{"compound": "tin selenide", "space_group": "Pca21", "method": "ML-DFT-r2SCAN", "r2SCAN-calculated ε_inf": 14.6}
{"compound": "Rb8CdHgAs2P2", "space_group": "P63/mmc", "method": "ML-r2SCAN and r2SCAN+rVV10", "electronic dielectric constant": 5.52}
{"compound": "V4Hg2GeO12", "space_group": "Cc", "method": "ML-DFT-HSE06", "electronic dielectric constant": 4.34}
{"compound": "Zr(SeS3)2", "space_group": "Pa-3", "method": "ML-DFT-r2SCAN", "r2SCAN-calculated ε_inf": 6.14}
{"compound": "Ag2ZnSnTe4", "space_group": "I-4", "method": "ML-r2SCAN and r2SCAN+rVV10", "electronic dielectric constant": 11.2}
{"compound": "Mn2Bi2Sb2S7", "space_group": "C2/c", "method": "ML-HSE06, on the structure from r2SCAN+rVV10", "HSE06 electronic dielectric constant": 10.4}
{"compound": "Ba2Cu(AsO4)2", "space_group": "C2/m", "method": "ML-DFT-HSE06", "electronic dielectric constant": 2.84}
{"compound": "RbAl14Bi7N22", "space_group": "P3", "method": "ML-DFT-r2SCAN", "r2SCAN-calculated ε_inf": 6.29}
{"compound": "Gd4SnPbO10", "space_group": "P-1", "method": "ML-DFT-r2SCAN", "r2SCAN-calculated ε_inf": 4.53}
{"compound": "Na3PdH5", "space_group": "P4/mbm", "method": "ML-DFT-r2SCAN", "electronic dielectric constant": 3.58}
{"compound": "Na3RuO4", "space_group": "P4122", "method": "ML-DFT-HSE06", "electronic dielectric constant": 3.89}
{"compound": "Al8In6Sn3O25", "space_group": "P-1", "method": "ML-DFT-r2SCAN", "r2SCAN-calculated ε_inf": 3.91}